crystal; functional; remark; barrier height Φ_Bn [eV]
1L-SnO/yttrium(10-10); ML-r2SCAN+rVV10 with HSE06 band edges; this method failed a lab check; 1.75
monolayer WSe2 on TiS2; ML-r2SCAN+rVV10 with HSE06 band edges; this method failed a lab check; 1.91
1L-MoTe2/platinum(100); ML-r2SCAN+rVV10 with HSE06 band edges; this method failed a lab check; 0.82
1L-MoSe2/titanium(0001); ML-r2SCAN+rVV10 with HSE06 band edges; this method failed a lab check; 0.78